Estimates, from a fitted model

For each compound: ML-estimated transverse sound velocity [m/s]; ML-estimated shear modulus μ [GPa]
TmSePt is 1894 40.1
Fe0.95Ni0.05 is 3070 73
AlLi3As2 [Ibam] is 3342 35.3
SnCrO3 is 3181 62
ZrVNi is 2503 45.3
B4Si [R-3m] is 7684 139
LuPd0.83Co0.17Sb is 2252 48.7
Zn0.9Cd0.1S is 2719 30.4
Nb3K6Cs3SiS14 is 1810 9.3
CaSrSi2O6 is 3895 55
As2TeS2 is 1778 13.7
TmBr3 is 1396 8.9
TlH is 968 7.6
CoZrAs is 3373 93
Nb2AlN is 4099 112
Er0.8Pr0.2 is 1726 24.2
Ga2Ag4Se3S2 is 1650 16.1
MoC is 5150 238
Hf2CN is 3925 199
Fe3Cu4 is 2541 52
Ni12Ce2As7 is 2656 59
Mn2Fe1.7Co0.3P2 is 3723 93
Pt1.12Ir0.98Sb0.882Mg0.018 is 1912 60
LuCo0.17Ni0.83Sb is 2568 61
CuInCdS3 is 2139 21.8
Ca1.2Cd1.8Ti2O7 is 3722 72
O0.914Cr0.088Pt0.01Pd0.988 is 2250 43.5
NbCs7P4 is 1307 6.7
LuRh0.94Co0.06Sb is 2215 53
RuCu3 is 2468 59
GaCuSrSe3 [Pnma] is 2141 23.8
Ba0.42Ni4Sb9.97Sn2.03 [Im-3] is 2389 42.6